Estimated by a model fitted to DFT

crystal & symmetry & system & theory & remark & result \\
\hline
HfZrO$_4$ (hafnium zirconate) & Pc, no. 7 & Al–vacancy defect pair ($\mathrm{Al_{Zr}}$–$\mathrm{V_{O}}$), chemically ordered alloy & estimated HSE06 & - & binding energy (positive if they attract) (Al_Zr(-1) + v_O(0) → Al_Zr–v_O(-1)) 0.18 eV \\
ferroelectric orthorhombic hafnium dioxide & - & Ta–Be defect pair ($\mathrm{Ta_{Hf}}$–$\mathrm{Be_{i}}$) & surrogate HSE06 & shallow levels aren't counted & transition level above valence band (+3/+1) 4.07 eV \\
diamond-cubic Ge & Fd-3m & Cl on Ge's site next to a vacancy of Ge & ML-predicted HSE06 & shallow levels aren't counted & transition level above valence band (+1/0) 0.13 eV \\
low quartz (silicon dioxide) & - & substitutional Fe on the Si site neighboring interstitial vanadium & ML-predicted HSE06 & shallow levels aren't counted & transition level above valence band (+2/+1) 0.16 eV \\
diamond cubic Si & Fd-3m & interstitial C next to interstitial Fe & surrogate HSE06 & shallow levels aren't counted & transition level below conduction band (0/-1) 0.1 eV \\
theta-aluminium oxide & - & C–Ge defect pair ($\mathrm{C_{O}}$–$\mathrm{Ge_{Al}}$) & ML-predicted HSE06 & - & binding energy (positive if they attract) (C_O(0) + Ge_Al(+1) → C_O–Ge_Al(+1)) 0.74 eV \\
wurtzite BeO & P63mc & Ge on Be's site next to interstitial Ni & ML-estimated HSE06 & - & binding energy (positive if they attract) (Fermi level at mid-gap) 0.44 eV \\
HfSiO$_4$ (hafnium orthosilicate) & I4$_1$/amd, no. 141 & Sr hopping between interstitial positions, zircon-type, 2+ charge state & ML-r2SCAN & - & migration barrier 0.78 eV \\
YOF (yttrium oxide fluoride) & R$\bar{3}$m, no. 166 & Mn hopping between interstitial positions, rhombohedral, 2+ charge state & estimated r2SCAN & - & migration barrier 2.1 eV \\
Cu$_2$O (dicopper oxide) & Pn$\bar{3}$m, no. 224 & Mn–Mo defect pair ($\mathrm{Mn_{Cu}}$–$\mathrm{Mo_{Cu}}$) & ML-estimated HSE06 & - & binding energy (positive if they attract) (Mn_Cu(+1) + Mo_Cu(+1) → Mn_Cu–Mo_Cu(+2)) -0.27 eV \\
beta-Ga2O3 & C2/m & Ag on Ga's site next to N on O's site & ML-HSE06 & - & binding energy (positive if they attract) (Ag_Ga(0) + N_O(+1) → Ag_Ga–N_O(+1)) 2.05 eV \\
cassiterite (stannic oxide) & - & Al–Li defect pair ($\mathrm{Al_{Sn}}$–$\mathrm{Li_{i}}$) & surrogate HSE06 & - & binding energy (positive if they attract) (Fermi level at the conduction band's bottom) 0.73 eV \\